{"compound": "ZnCaS2", "space_group": "R3m", "method": "ML-hybrid DFT (HSE06)", "net spin moment [μB/atom]": 0.000}